Surrogate-model predictions

tetragonal BaCu2O2(100) covered by stannite-type Ag2ZnSnS4(103) was studied in ML-r2SCAN+rVV10, where its ideal work of separation (W_sep) equals 1 J/m².
orthorhombic SiSe2(100) covered by tetragonal La2Pd2O5(110) was studied in ML-r2SCAN+rVV10, where its ideal work of separation (W_sep) equals 0.55 J/m².
hexagonal Zn(0001) covered by tetragonal WB(001) was studied in ML-r2SCAN+rVV10, where its ideal work of separation (W_sep) equals 2.41 J/m².
Within ML-r2SCAN+rVV10, NaCl-type LiI(100) covered by tetragonal SrHCl(001) is found to have an ideal work of separation (W_sep) of 0.59 J/m².
Fm-3m NdS(100) on P4/nmm AgLaOS(001) was studied in ML-r2SCAN+rVV10 (remark: this method failed a lab check: work of separation), where its ideal work of separation (W_sep) equals 1.55 J/m².
I4/mcm Zr2Ni(110) on Pm-3m TiRe(111) was studied in ML-r2SCAN+rVV10, where its ideal work of separation (W_sep) equals 5.1 J/m².
I4/mmm TaNi2(112) on Fd-3m YRh2(110) was studied in ML-r2SCAN+rVV10, where its ideal work of separation (W_sep) equals 4.41 J/m².
Within ML-r2SCAN+rVV10, tetragonal ZrS(001) covered by hexagonal FeSn(20-21) is found to have an ideal work of separation (W_sep) of 0.78 J/m².